ML-r²SCAN+rVV10 gives monolayer GaS on a 1T-TaSe2 electrode a rigid work of separation of 0.26 J/m^2. ML-r²SCAN+rVV10 predicts that monoclinic Rh7HgNb14S43 (space group C2/m) has an estimated VBM–CBM gap of 0.00 eV. ML-DFT (r2SCAN) predicts that monoclinic Bi2Sn3In7 (space group P2/m) has a free-carrier plasma frequency of 6.27 eV. ML-G0W0 with spin-orbit coupling gives monoclinic Ga2HgSe4 (space group P2/m) an estimated VBM–CBM gap of 1.82 eV. ML-DFT (r2SCAN) predicts that a film of Zr3In on diamond (001) has an interface energy per unit area of 2.58 J/m^2. ML-DFT (r2SCAN) predicts that monoclinic NbTlO4 (space group P2/c) has an average electron effective mass of 1.01 m_e. ML-DFT (r2SCAN) predicts that a-SiO2/(Sc,Pr)Ox/a-HfO2 (Sc:Pr = 75:25 in the interlayer) (remark: a learned potential made the glass; this method failed a lab check; the HfO2 is largely crystalline) has a Vth shift of -0.268 V. ML-DFT (r2SCAN) gives the (10-11) face of rhombohedral Sn4PdCo (space group R-3m) a surface energy per unit area of 0.71 J/m^2. ML-r²SCAN+rVV10 gives Cmcm TaB(010) on Pnma PbCl2(100) (remark: this method failed a lab check) an ideal work of separation (W_sep) of 1.86 J/m^2. ML-r²SCAN+U predicts that monoclinic I3Li2Mn4O12 (space group C2/c) has a hole effective mass mh* of 8.2 m_e. ML-hybrid DFT (HSE06) gives monoclinic Mo4Co7ScS24 (space group C2/m) an optical dielectric constant of 10.7. ML-r²SCAN with hybrid band edges predicts that the 3C-SiC/Hf0.9Mg0.1O1.9 interface (remark: a learned potential made the glass; this method failed a lab check) has a conduction-band offset ΔEc (barrier for electrons) of 2.52 eV.